monoclinic TbMgB₅O₁₀ (space group P2₁/c, no. 14), (011) surface plane, from the bulk band edges by ML-HSE06 (remark: 4f levels left out) -> ionization potential 8.40 eV
monoclinic MgGeB₄As₂P₄ (space group Cc, no. 9), (010) surface plane, from the bulk band edges by ML-HSE06 -> ionization potential 5.27 eV